A fitted model's guesses for known or invented materials.

ML-r2SCAN gives La6Ni4Pd (I-42m) an ε$_2$^inter(3 eV) of 13.1.